Estimates, from a fitted model

For each compound: ML-estimated highest phonon frequency [wavenumbers]; ML-estimated Debye temperature [kelvins]; ML-estimated atomic volume [Å³]; ML-estimated thermal conductivity [W/(m K)]; ML-estimated bulk modulus [GPa]
N7 Rh2 Sc2 is 910, 565, 9.9, 17.1, 240
Mg8 Na1 O7 Sr1 is 620, 631, 11.8, 10.4, 110
Cs2 Ge1 Ni1 O4 is 820, 240, 19.5, 1.72, 44
CsSm₀.₆₈Nd₀.₃₂O₂ is 500, 281, 19.9, 1.29, 78
Fe1 Ge1 Ti1 is 330, 455, 14.1, 5.5, 160
Er1 S6 Y3 [#58] is 350, 309, 23, 1.78, 75
Cs2 F4 O2 W1 is 1000, 162, 19.3, 0.80, 21
Ba0.82La0.18SnO3 is 720, 492, 14.2, 3.52, 160
Al1 Mo2 O8 Rb1 is 1000, 310, 16.7, 2.60, 30
La₀.₃₄Ba₀.₆₆TiO₃ is 790, 468, 12.9, 1.97, 130
Cr1 O1 is 430, 513, 10.3, 15.2, 150
CaIr0.18Zr0.82O3 is 780, 531, 12.5, 2.57, 150
Bi2 La2 O12 Sn3 is 710, 401, 13.9, 2.00, 140
H4 N1 O4 Rb1 is 3300, 247, 11.6, 0.93, 16
Rb3CeF6 is 390, 225, 22, 1.12, 30
B1 H8 N4 Rb1 is 3900, 326, 10.1, 1.53, 20
Si₀.₉₅B₀.₀₅H₀.₀₁₉O₁.₉₈₄ is 1300, 621, 12.8, 5.0, 66
Cu1 N3 S2 is 1300, 241, 16.2, 4.36, 18
O6 Ru1 Sr1 Te1 is 710, 359, 13.9, 4.31, 90
Se3 Y2 is 220, 246, 28, 2.59, 55
Lu1 O1 is 380, 349, 13.1, 26.0, 170
C₅.₉₄Te₀.₀₆H₂F₃ is 3200, 241, 11.4, 3.39, 10
Fe1 Li1 N1 is 690, 481, 10.5, 13.5, 90
Bi2 Mo1 is 190, 170, 24, 4.72, 79